Predictions of a model fitted to DFT for known or invented materials:

ML-r2SCAN+rVV10 gives Au(001) on a KCl(110) (rock salt type) substrate (remark: this method failed a lab check) an ideal work of separation of 0.4 J m⁻².

ML-r²SCAN predicts that the Rh impurity in Mo at T = 600 K has a Gibbs energy of GB segregation of -1.3 eV.

ML-r²SCAN predicts that Ru3O5(OH) in Pmn21 has a shear elastic modulus of 104 GPa.

ML-r2SCAN+rVV10 gives F$_8$NbRbSr in No. 2 an E$_f$ of -3.7 eV/atom.

ML-r²SCAN predicts that the interface between VB and ZnTe(110) has an interfacial energy σ of 2.3 J m⁻².

ML-r2SCAN with HSE06 band edges predicts that the interface between CuS and Si(110) (remark: this method failed a lab check) has an n-type Schottky barrier of 0.4 eV.

ML-r²SCAN gives a (1 0 1)-oriented surface of Cu$_2$Ge$_2$Pr in No. 139 a surface formation energy of 1.4 J m⁻².

ML-r2SCAN+rVV10 predicts that a (1 1 0)-oriented surface of CsF in No. 221 has a surface formation energy of 0.4 J m⁻².

ML-HSE predicts that Al$_{21}$CuS$_{32}$ in No. 115 has a clamped-ion dielectric permittivity ε(∞) of 5.2.

ML-r2SCAN+rVV10 with HSE06 band edges gives Nb(110) on a TiO2-terminated BaTiO$_3$(001) (cubic perovskite type) substrate an n-type Schottky barrier of -0.1 eV.

ML-r²SCAN gives a (1 1 0)-oriented surface of Cr$_2$LiN$_6$TaW$_2$ in No. 36 a surface formation energy of 2.5 J m⁻².

ML-r²SCAN predicts that In$_5$MgSc$_2$ in No. 55 has an E$_f$ of -0.4 eV/atom.

ML-r²SCAN predicts that CFe$_2$Ge$_6$Nb$_3$Th in No. 194 has a Drude plasma frequency calculated with r2SCAN of 2.1 eV.

ML-r2SCAN with HSE06 band edges gives Bi on Hg's site in Rb3Si4Hg9O14 in Aea2 (remark: further charges may be stable) a transition level ε(+/0) measured from the VBM of 1.7 eV.

ML-r²SCAN predicts that InNi$_5$ in No. 65 has an estimated energy gap of 0.0 eV.

ML-r²SCAN predicts that the dilute limit of Ge doping in fcc Zn has a heat of solution with respect to the pure elemental solute of 0.7 eV.

ML-r2SCAN with HSE06 band edges gives a Ca-on-Zr antisite defect in CaTe$_3$Zr in No. 62 (in the growth that favours it most) (remark: further charges may be stable) a formation energy (E$_F$ = E$_g$/2) of 1.0 eV.

ML-r²SCAN gives Mg$_7$Rh$_3$ in No. 186 an electron-phonon resistivity at 300 K of 23 μΩ cm.

ML-r2SCAN on a learned potential's paths predicts that vacancy-mediated Pd self-diffusion in Pd$_3$Rh in No. 221 (path: the easiest) has an activation energy for migration of 1.0 eV.

ML-r2SCAN+rVV10 with HSE06 band edges gives fcc Ni(100)/apatite Ca$_5$P$_3$O$_{12}$F(0001) (remark: this method failed a lab check) an n-type Schottky barrier of 3.5 eV.

ML-r2SCAN and r2SCAN+rVV10 gives BaMnO$_8$S$_2$ in No. 12 a static ε$_r$ of 9.

ML-r²SCAN gives Si$_{0.82}$Ta$_{0.18}$O$_{2.09}$ glass (remark: a learned potential made the glass) an estimated E$_{gap}$ (incl. tail states) of 4.4 eV.

ML-HSE06+D3 gives Co$_{31}$InN$_{32}$ in No. 44 an E$_f$ of 0.1 eV/atom.

ML-r²SCAN gives a (0 0 1)-oriented surface of CrPt$_{14}$V in No. 123 a work function φ of 5.4 eV.

ML-HSE gives BiLiSe$_2$ in No. 166 an estimated energy gap of 1.6 eV.

ML-r2SCAN+U gives a single Co ↔ Si site swap in melilite-type Ca$_2$CoO$_7$Si$_2$ (charge: 0) a formation energy of a close antisite pair of 2.1 eV.

ML-HSE06 + SOC gives a GaAs$_{0.125}$P$_{0.875}$/Al$_{0.625}$Ga$_{0.375}$As heterostructure (substrate: GaAs(001)) (remark: this method failed a lab check) a valence band offset ΔE$_v$ (positive if lower in Al$_{0.625}$Ga$_{0.375}$As) of 0.1 eV.

ML-r2SCAN+rVV10 with HSE06 band edges gives tetragonal MoSi$_2$(110)/rhombohedral Ca$_2$AsI(0001) (remark: this method failed a lab check) an n-type Schottky barrier of 0.8 eV.

ML-HSE predicts that a Na vacancy defect in AlGaNa$_2$S$_4$ in No. 82 (remark: further charges may be stable) has a transition level ε(+/0) measured from the VBM of 0.4 eV.

ML-RPBE gives a (1 1 1)-oriented surface of CaGaLaP in No. 63 an E$_{ad}$ of H using RPBE of -0.4 eV.

ML-HSE06 + SOC gives an In$_{0.1875}$Al$_{0.8125}$As$_{0.75}$P$_{0.25}$/AlAs heterostructure (substrate: GaAs(001)) (remark: this method failed a lab check) a valence band offset ΔE$_v$ (positive if lower in AlAs) of 0.0 eV.

ML-r²SCAN predicts that a (0001)-oriented surface of N$_8$O$_6$P$_6$Sr$_3$ in No. 147 (from the bulk band edges) has an ionization energy of 4.1 eV.